Estimated by a model fitted to DFT

* K(110) on ZnF2(100) (rutile structure): ML-predicted r2SCAN+rVV10 (remark: this method has passed no lab check, and failed one on pairs that react) work of separation 0.8 J/m²
* Fm-3m Cu(110) on I-4 Ni3P(100): ML-predicted r2SCAN+rVV10 work of separation 3.3 J/m²
* fluorite-structured SrF2 (110) with a Cu (001) overlayer: ML-predicted r2SCAN+rVV10 (remark: this method failed a lab check: a work of adhesion's change between two substrates) work of separation 0.4 J/m²
* Immm Nb3B4 (001)/P42/mnm TaO2 (110) interface: ML-predicted r2SCAN+rVV10 work of separation 2.5 J/m²
* I4/mcm Zr2Si(101) on Pm-3m Sr3BiN(100): ML-predicted r2SCAN+rVV10 (remark: this method failed a lab check: work of separation) work of separation 1.6 J/m²
* I4/m Ti4O5(100) on Fm-3m Ag(110): ML-predicted r2SCAN+rVV10 work of separation 1.5 J/m²
* Fd-3m LaNi2(110) on Fd-3m Gd2Ti2O7(110): ML-predicted r2SCAN+rVV10 (remark: this method failed a lab check: work of separation) work of separation 1.8 J/m²
* I4/mmm TiAl3 (101)/F-43m TmNiSb (110) interface: ML-predicted r2SCAN+rVV10 (remark: this method failed a lab check: work of separation) work of separation 2.5 J/m²
* P-3m1 HfS2 (0001)/R-3m Bi2GeTe4 (0001) interface: ML-predicted r2SCAN+rVV10 work of separation 0.2 J/m²
* Fm-3m ThN (111)/Fm-3m KBr (100) interface: ML-predicted r2SCAN+rVV10 (remark: this method failed a lab check: work of separation) work of separation 0.3 J/m²
* Fm-3m Pd (110)/Pnma NiGe (101) interface: ML-predicted r2SCAN+rVV10 work of separation 3.9 J/m²
* Pnma NiSi (001)/F-43m ZnSe (110) interface: ML-predicted r2SCAN+rVV10 (remark: this method failed a lab check: work of separation) work of separation 1 J/m²
* P2/c MgWO4 (010)/P63mc AlN (10-10) interface: ML-predicted r2SCAN+rVV10 work of separation 2 J/m²
* scheelite-structured CaWO4 (112) with an Ir (001) overlayer: ML-predicted r2SCAN+rVV10 (remark: this method failed a lab check: a work of adhesion's change between two substrates) work of separation 1 J/m²
* Fm-3m YH2 (110)/Pbcn Mo2C (010) interface: ML-predicted r2SCAN+rVV10 work of separation 2.8 J/m²
* Immm Ti3B4 (001)/P63/mmc Ti3AlC2 (0001) interface: ML-predicted r2SCAN+rVV10 work of separation 3.1 J/m²
* Pm-3m YbHg(110) on Pm-3m LuMg(110): ML-predicted r2SCAN+rVV10 work of separation 2.3 J/m²
* Fm-3m LaSb (100)/P4/nmm PbClF (001) interface: ML-predicted r2SCAN+rVV10 (remark: this method failed a lab check: work of separation) work of separation 0.3 J/m²
* Fm-3m Co (111)/P-3m1 Sm2O2S (0001) interface: ML-predicted r2SCAN+rVV10 (remark: this method failed a lab check: work of separation) work of separation 1.7 J/m²
* F-43m AlSb (110)/R-3m KLaO2 (10-14) interface: ML-predicted r2SCAN+rVV10 work of separation 0.8 J/m²
* Pnnm FeAs2 (101)/Pm-3m BaZrO3 (100) interface: ML-predicted r2SCAN+rVV10 work of separation 1.2 J/m²
* P4/mmm TaRu(110) on Fm-3m KBr(100): ML-predicted r2SCAN+rVV10 (remark: this method failed a lab check: work of separation) work of separation 0.5 J/m²
* Fd-3m ZrW2(111) on Pm-3m HoHg(110): ML-predicted r2SCAN+rVV10 work of separation 3.4 J/m²
* R-3m NaInSe2(01-12) on C2/m Ga2O3(100): ML-predicted r2SCAN+rVV10 work of separation 0.2 J/m²